Output of a DFT surrogate for materials that may not exist (not calculations)

compound; functional; remark; hole barrier from the first layer into the second [eV]
Ba0.5Sr0.5Hf0.5Sn0.5O3/Sr0.5Pb0.5TiO3 on BaSnO3(001); an ML model of a dielectric-dependent hybrid with spin–orbit coupling; this method failed a lab check; -1.38
interface of PbHfO3 with BaxSr1−xHfO3 (x = 0.5), pseudomorphic on SrZr0.25Sn0.75O3(001); an ML model of a dielectric-dependent hybrid with spin–orbit coupling; this method failed a lab check; 1.23
interface of β-Al0.25In0.25Ga1.5O3 with β-(AlxGa1−x)2O3 (x = 0.75), pseudomorphic on β-AlGaO3(010); an ML model of a dielectric-dependent hybrid with spin–orbit coupling; this method failed a lab check; 0.21
La0.5Bi0.5Ga0.75Sc0.25O3/CaSnO3 on Ba0.5Pb0.5TiO3(001); an ML model of a dielectric-dependent hybrid with spin–orbit coupling; this method failed a lab check; 1.46